| Crystal | Space group | Case | Functional | Remark | Trap level E$_t$ − E$_v$ (0/-) [eV] |
|---|---|---|---|---|---|
| lithium orthoantimonate | P2/c, monoclinic | N-for-O substitution | ML-r2SCAN with HSE06 band edges | further charges may be stable | 2.31 |
| Mg$_2$BiN$_3$O$_{12}$ | C2/c, monoclinic | Nb-for-N substitution | ML-r2SCAN with HSE06 band edges | further charges may be stable | 4.00 |
| Ca(SCN)2 | C2/c | interstitial S | ML-r2SCAN with HSE06 band edges | further charges may be stable | 3.12 |
| CuNbO$_3$ | C2/m, monoclinic | Mo-for-Nb substitution | ML-r2SCAN with HSE06 band edges | further charges may be stable | 1.89 |
| Sr3Al3Ge2SbO14 | P321 | Mg on Al's site | ML-hybrid DFT (HSE06) | further charges may be stable | 1.09 |
| BaYCuSe3 | Cmcm | K on Ba's site | ML-hybrid DFT (HSE06) | further charges may be stable | 0.02 |
| Mg$_2$SeS | P3m1, trigonal | C-for-S substitution | ML-r2SCAN with HSE06 band edges | further charges may be stable | 1.87 |
| Li$_2$Mg$_2$O$_3$ | R$\bar{3}$m, rhombohedral | interstitial H | ML-r2SCAN with HSE06 band edges | further charges may be stable | 4.48 |